# ML estimates for real and hypothetical materials

Crystal & Space group & Theory & Remark & Result \\
\hline
amorphous Ti66Zr17Ta17 oxide & - & ML-r2SCAN with HSE06's shift & a learned potential made the glass; this method failed a lab check & predicted Tauc gap 4.14 eV \\
amorphous Si0.64Y0.36O1.19N0.42 & - & ML-r2SCAN+rVV10 & a learned potential made the glass & density 3.68 g/cm³ \\
Li4SiHg2GeTe8 & Pc & ML-DFT (r2SCAN) & - & bulk modulus 26.2 GPa \\
amorphous B74Na17Ni9 oxide & - & ML-r2SCAN+rVV10 & a learned potential made the glass & Young's modulus 39.0 GPa \\
tetragonal Y3Ir4B4C3 & I4/mmm, #139 & ML-DFT (r2SCAN) & without LO-TO splitting & highest zone-center phonon frequency 1309 cm-1 \\
amorphous ZnO-SnO2-In2O3 (44.2 mol% ZnO and 10.5 mol% In2O3, balance SnO2) & - & ML-DFT (r2SCAN) & a learned potential made the glass & static dielectric constant 15.0 \\
ScNiSi on ZnO(000-1) & - & ML-r2SCAN with HSE06 band edges & this method failed a lab check & electron barrier 0.13 eV \\
ZnAlAsS & I212121 & ML-DFT (r2SCAN) & - & bulk modulus 74 GPa \\
tetragonal BTm2Ru & P4/mmm, #123 & ML-DFT (r2SCAN) & - & plasma frequency 4.84 eV \\
1L-MoSi2N4 contacted by IrTe2 & - & ML-r2SCAN+rVV10 with HSE06 band edges & this method failed a lab check & electron barrier 1.37 eV \\
crystalline Mo3Ti–amorphous Al2O3 interface & - & ML-DFT (r2SCAN) & a learned potential made the glass; this method failed a lab check & effective work function 4.15 eV \\
amorphous O65Si27Se8 & - & ML-hybrid DFT (HSE06) & a learned potential made the glass & predicted gap without tail states 5.17 eV \\